Surrogate-model predictions for real and hypothetical materials (not calculations).

Calculations on Ti-terminated aluminium diboride-structured TiB₂(0001) with a Cr(110) overlayer with ML-r2SCAN+rVV10 (remark: this method failed a lab check) yield a work of separation W_sep of 4.75 J/m^2.
Calculations on Hf-terminated aluminium diboride-structured HfB₂(0001) with a Rh(111) overlayer with ML-r2SCAN+rVV10 (remark: this method failed a lab check) yield a work of separation W_sep of 6.14 J/m^2.
With ML-r2SCAN+rVV10, we obtain for CoAl(110) on LaGaO3(100) (orthorhombic perovskite structure) (remark: this method failed a lab check) a work of separation W_sep of 1.69 J/m^2.
Calculations on Ag(001) on PbF2(111) (fluorite structure) with ML-r2SCAN+rVV10 (remark: this method failed a lab check) yield a work of separation W_sep of 0.57 J/m^2.